Estimates from a network trained on simulations for materials that may not exist (not calculations):

[ML-r2SCAN+rVV10 and PBEsol+U] CoNiRu2O6 (space group P-1): static relative permittivity = 18.6
[ML-r2SCAN and r2SCAN+rVV10] Ba2Ge3Pd3Pt2Se15 (space group P3m1, no. 156): static relative permittivity = 14.4
[ML-r²SCAN] AgHg3NbO6 (space group R-3c): static relative permittivity = 24.4
[ML-HSE06] ordered Hf0.25Ti0.75O2 (space group Pc, no. 7): static relative permittivity = 42.9
[ML-r2SCAN and r2SCAN+rVV10] GeWO5 (space group P-1, no. 2): static relative permittivity = 22.0
[ML-PBE0] NaScHf2O6 (space group P2_1/m, no. 11): static relative permittivity = 18.7
[ML-r2SCANh] Zn2MoO5 (space group C2/c, no. 15): static relative permittivity = 23.4
[ML-r²SCAN] Al2Te3O12 (space group Pbcn, no. 60): static relative permittivity = 8.2
[ML-r²SCAN] Sr2RhVO6 (space group P2_1/c, no. 14): static relative permittivity = 62.0
[ML-r2SCAN+U and HSE06] MgVF6 (space group R-3, no. 148): static relative permittivity = 6.04
[ML-r2SCAN and r2SCAN+rVV10] BaSrZnS3 (space group P3m1, no. 156): static relative permittivity = 11.2
[ML-r2SCAN+U and HSE06] TiInAlF6 (space group P312, no. 149): static relative permittivity = 12.4